- BaAgPO4 in P21/c: ML-r²SCAN+SOC magnitude of the valence-band spin splitting 0.0 meV
- C5HF4Cl in Pnma: ML-r²SCAN+SOC magnitude of the valence-band spin splitting 0.0 meV